| Compound | Symmetry | Functional | Result |
|---|---|---|---|
| LiP3O6 | No. 71 | ML-HSE06 | magnetic moment 0.00 μB per atom |
| Mn3Nb2Pd | P4/mmm | ML-r2SCAN | resistivity times mean free path along best axis 12 ×10⁻¹⁶ Ω m² |